ML-r2SCAN with hybrid band edges predicts that the amorphous P$_2$O$_5$/WSe$_2$ monolayer heterojunction (remark: a learned potential made the glass; this method failed a lab check) has a conduction band offset of P$_2$O$_5$ with respect to WSe$_2$ of 1.76 eV. ML-r2SCAN predicts that a Ti$_3$Pt$_5$ contact to AlN(10$\bar{1}$0) has an areal energy density of the interface of 2.05 J/m2. ML-r2SCAN+rVV10 gives V$_6$Si$_5$(011) [Ibam] deposited on BaSnO$_3$(110) [Pm$\bar{3}$m] (remark: this method failed a lab check) a work of separation of 2.64 J/m2. an ML model of a learned potential predicts that GaGeTeS glass (atomic ratio Ga:Ge:Te:S = 18:5:58:19) has a mass per unit volume of 4.98 g/cm^3. ML-r2SCAN gives a TaPt$_3$ contact to Si(001) an areal energy density of the interface of 0.21 J/m2. ML-r2SCAN predicts that Sr4CuAs6Pd13 (P-3m1) has an intrinsic resistivity at 300 K of 67 μΩ·cm. ML-r2SCAN with HSE06 band edges predicts that ScCu2Ga on BAs(110) (remark: this method failed a lab check) has an n-type SBH of 1.50 eV. ML-PBEsol predicts that hexagonal Ni$_9$Zn$_7$Ga$_2$ (No. 191) has an intrinsic resistivity at 300 K of 7.7 μΩ·cm. ML-DD-r2SCANH with spin-orbit coupling gives monoclinic K$_2$MgGeTe$_4$ (No. 5) an estimated bandgap of 1.97 eV. ML-r2SCAN+rVV10 predicts that Zn2Si9P2Ir6Se15 (P-1) has a m$_e$* of 0.55 mₑ. ML-r2SCAN with HSE06 band edges predicts that an O$_{\mathrm{As}}$ center in trigonal CaMg$_2$As$_2$ (No. 164) (remark: further charges may be stable) has a (1-/0) defect level above the top of the valence band of 1.81 eV. ML-r2SCAN+rVV10 predicts that I4/mcm AgAuF4(100) on Fm-3m NaCl(100) (remark: this method failed a lab check) has a work of separation of 0.41 J/m2. ML-r2SCAN gives tetragonal BaAg$_2$GeS$_4$ (No. 100) an electronic dielectric constant of 5.84. ML-PBEsol predicts that monoclinic RbHf$_2$(AsO$_4$)$_3$ (No. 15) has a shear elastic modulus of 41.6 GPa. ML-r2SCAN predicts that trigonal Ag$_6$MoAuO$_{10}$ (No. 156) (remark: without LO-TO splitting) has a highest Γ-point phonon frequency of 779 cm⁻¹. an ML model of a dielectric-dependent hybrid+SOC gives the β-Al$_{1.25}$Ga$_{0.75}$O$_3$/β-Al$_{1.25}$In$_{0.5}$Ga$_{0.25}$O$_3$ heterojunction, ($\bar{2}$01) orientation, at the in-plane lattice constant of β-AlGaO$_3$ (remark: this method failed a lab check) a conduction band offset of β-Al$_{1.25}$In$_{0.5}$Ga$_{0.25}$O$_3$ with respect to β-Al$_{1.25}$Ga$_{0.75}$O$_3$ of -0.57 eV. ML-HSE06 gives a Sb$_{\mathrm{Ge}}$ center in hexagonal Y$_3$CuGeSe$_7$ (No. 173) (remark: further charges may be stable) a (0/1+) defect level above the top of the valence band of 1.22 eV. ML-r2SCAN predicts that rhombohedral MgPdO$_3$ (No. 148) has a hole effective mass m$_h$* of 3.4 mₑ. ML-r2SCAN predicts that tetragonal Ba$_5$Pt$_2$Sb (No. 140) has an unscreened plasma frequency of 1.63 eV. ML-r2SCAN with HSE06 band edges gives Al vacancy in NaZn2AlSe4 (I-42m) (remark: further charges may be stable) a (0/1+) defect level above the top of the valence band of 0.94 eV. ML-r2SCAN+rVV10 gives Zr(10$\bar{1}$1) [P6$_3$/mmc] deposited on Al$_5$C$_3$N(0001) [P6$_3$/mmc] (remark: this method failed a lab check) a work of separation of 2.20 J/m2. ML-HSE06 gives La on Sr's site in Sr2In2S5 (C2/m) (remark: further charges may be stable) a (0/1+) defect level above the top of the valence band of 2.17 eV. ML-r2SCAN+rVV10 with HSE06 band edges predicts that Bi$_2$Se$_3$ monolayer in contact with Pd(111) (remark: this method failed a lab check) has an n-type SBH of -0.49 eV. ML-r2SCAN+U gives a V$_{\mathrm{O}}^{0}$ center in monoclinic Ba$_5$Nb$_5$O$_{14}$ (No. 12) (O-rich limit) an E$_{form}$ of 6.48 eV.